Machine-learning estimates, not calculations

{"compound": "Cmc21 MoP2(010) on I-42m Cu2ZnSiTe4(103)", "method": "estimated r2SCAN+rVV10", "remark": "this method failed a lab check: work of separation", "work of separation [J/m²]": 0.67}